Approximate values from a learned model for real and hypothetical materials:

Crystal	Symmetry	Functional	Remark	top zone-centre optical mode [cm^-1]
AuGe₂BO₆	P1̄, #2	ML-r2SCAN	without LO-TO splitting	1151